Neural-network predictions for real and hypothetical materials (not first-principles results):

formula & symmetry & case & method & remark & result \\
\hline
monolayer TiS3 on Nb2CS2 & - & - & ML-r²SCAN+rVV10 with HSE06 band edges & this method failed a lab check & n-type Schottky barrier 0.84 eV \\
Na2CaMoCl8F2 & Pnma & - & ML-r²SCAN & - & heat of formation -1.98 eV/atom \\
a-Si$_{0.78}$Zr$_{0.16}$La$_{0.06}$O$_{x}$ & - & - & ML-r²SCAN+rVV10 & a learned potential made the glass & ρ 2.93 g/cm^3 \\
platinum(001) on a BaO-ended barium titanate (001) substrate & - & - & ML-r²SCAN+rVV10 & this method failed a lab check & interface separation energy 1.04 J/m² \\
Hf3Al on amorphous ZrO2 & - & - & ML-r²SCAN & a learned potential made the glass & unrelaxed work of separation 4.01 J/m² \\
AlAs0.1875Sb0.8125/In0.0625Al0.9375Sb on In0.0625Al0.9375Sb(001) & - & - & ML-HSE06+SOC & this method failed a lab check & E$_{v}$(AlAs$_{0.1875}$Sb$_{0.8125}$) - E$_{v}$(In$_{0.0625}$Al$_{0.9375}$Sb) -0.04 eV \\
Sc$_{4}$InGeC$_{2}$ & P$\bar{6}$m2 & - & ML-r²SCAN & - & plasma frequency 4.31 eV \\
a-Ho$_{0.7}$Hf$_{0.3}$ON$_{0.43}$/single-layer tungsten disulfide heterojunction & - & - & ML-r²SCAN with hybrid band edges & a learned potential made the glass; this method failed a lab check; 4f levels left out & conduction-band offset ΔE$_{c}$ (barrier for electrons) 2.48 eV \\
Mg$_{2}$GaSbTe$_{2}$ & P3m1 & tellurium interstitial & ML-HSE06 & further charges may be stable & (0/1+) thermodynamic transition level above the valence band edge 0.25 eV \\
Ho$_{11}$Al$_{20}$GaO$_{48}$ & F222 & - & ML-r²SCAN & - & heat of formation -3.52 eV/atom \\
amorphous Sn81Co12In7 oxide & - & - & ML-r²SCAN+rVV10 & a learned potential made the glass & ΔE$_{f}$ -1.74 eV/atom \\
Ag$_{2}$GeS$_{3}$ & Cmc2$_{1}$ & substitutional vanadium on the germanium site & an ML model of the study of a defect (r²SCAN, against HSE06's band edges) & further charges may be stable & defect formation enthalpy at mid-gap E$_{F}$ under the growth conditions most favourable to the defect 0.34 eV \\